Values estimated by a neural network for real and hypothetical materials (not calculations).

## As(011̄2)–1L α-In₂Se₃ (tetrahedral In down) interface
ML-r2SCAN+rVV10 with HSE06 band edges results
remark: this method failed a lab check
n-SBH: 0.53 eV

## Os(0001)–1L phosphorene interface
ML-r2SCAN+rVV10 with HSE06 band edges results
remark: this method failed a lab check
n-SBH: 0.45 eV